ML-r2SCAN+rVV10 gives non-crystalline Al-Si-Hf-O-N (cation ratio Al:Si:Hf = 66:19:15, N/(N+O) = 0.22) (remark: a learned potential made the glass) a modulus of elasticity in tension of 159 GPa.